Properties predicted by machine learning for materials that may not exist (not first-principles results):

crystal; space group; theory; cohesive energy [eV/atom]
Y₂PdSi₇Ge₄; No. 21; ML-DFT (r2SCAN); 4.62